Approximate values from a learned model for possibly hypothetical materials:

When SrMgNiH4 [P213] is calculated with ML-r2SCAN meta-GGA, the largest longitudinal g is 21 mV m/N. We ran ML-r2SCAN meta-GGA on HgAu2F8 [I422] and found that its largest longitudinal g is 10 mV m/N. We ran ML-r2SCAN and HSE06 on Ca4PrO(BO3)3 [Cm] and found that its largest longitudinal g is 87 mV m/N. When CdNa<sub>2</sub>GeS<sub>4</sub> [Pmn2<sub>1</sub>] is calculated with ML-r2SCAN meta-GGA, the largest longitudinal g is 197 mV m/N. When YPr<sub>3</sub>O<sub>6</sub> [Cmc2<sub>1</sub>] is calculated with ML-r2SCAN meta-GGA, the largest longitudinal g is 26 mV m/N. When CdAg<sub>2</sub>CS<sub>4</sub> [I-42m] is calculated with ML-r2SCAN meta-GGA, the largest longitudinal g is 94 mV m/N. When ZnCd<sub>3</sub>S<sub>4</sub> [I-42m] is calculated with ML-r2SCAN+rVV10 and r2SCAN, the largest longitudinal g is 72 mV m/N. We ran ML-r2SCAN meta-GGA on Ag2MgHfS4 [I-4] and found that its largest longitudinal g is 111 mV m/N. When Bi<sub>2</sub>MgSrBa [Cmc2<sub>1</sub>] is calculated with ML-r2SCAN+rVV10 and r2SCAN, the largest longitudinal g is 171 mV m/N. When ZnMnTeO6 [P312] is calculated with ML-r2SCAN+U and HSE06, the largest longitudinal g is 13 mV m/N. When ZnInAlSeS3 [P1] is calculated with ML-r2SCAN meta-GGA, the largest longitudinal g is 57 mV m/N. When Y<sub>2</sub>MgSe<sub>4</sub> [I-4] is calculated with ML-r2SCAN+rVV10 and r2SCAN, the largest longitudinal g is 55 mV m/N. We ran ML-r2SCAN meta-GGA on Cs<sub>3</sub>Nb<sub>3</sub>O<sub>12</sub>B<sub>2</sub> [P31m] and found that its largest longitudinal g is 138 mV m/N. We ran ML-r2SCAN+rVV10 and r2SCAN on Mg<sub>3</sub>Se<sub>2</sub>S [Cc] and found that its largest longitudinal g is 101 mV m/N. We ran ML-r2SCAN and HSE06 on Lu4FeOS6 [P63mc] and found that its largest longitudinal g is 43 mV m/N. We ran ML-r2SCAN meta-GGA on AlInCu<sub>2</sub>Se<sub>2</sub>S<sub>2</sub> [P1] and found that its largest longitudinal g is 30 mV m/N. We ran ML-r2SCAN+rVV10 and r2SCAN on Cu(C4H4N2)(SCN) [P21] and found that its largest longitudinal g is 153 mV m/N. We ran ML-r2SCAN meta-GGA on magnesium selenide (MgSe) [P6<sub>3</sub>mc] and found that its largest longitudinal g is 141 mV m/N. We ran ML-r2SCAN and HSE06 on Y<sub>5</sub>Ac<sub>3</sub>O<sub>12</sub> [I2<sub>1</sub>2<sub>1</sub>2<sub>1</sub>] and found that its largest longitudinal g is 3 mV m/N. When yttrium niobate (YNbO<sub>4</sub>) [I4<sub>1</sub>md] is calculated with ML-PBEsol+U, the largest longitudinal g is 4 mV m/N. We ran ML-r2SCAN meta-GGA on Sn<sub>8</sub>Ag<sub>3</sub>P<sub>4</sub>BrO<sub>16</sub> [Pm] and found that its largest longitudinal g is 108 mV m/N. We ran ML-r2SCAN meta-GGA on Cs<sub>2</sub>O<sub>2</sub>H<sub>2</sub>SeCl<sub>4</sub> [Cmc2<sub>1</sub>] and found that its largest longitudinal g is 149 mV m/N. We ran ML-r2SCAN meta-GGA on SnBaGe<sub>3</sub>O<sub>9</sub> [P-6c2] and found that its largest longitudinal g is 9 mV m/N. When Zn<sub>4</sub>Ca<sub>8</sub>SbAs<sub>7</sub> [Cmc2<sub>1</sub>] is calculated with ML-r2SCAN+rVV10 and r2SCAN, the largest longitudinal g is 50 mV m/N.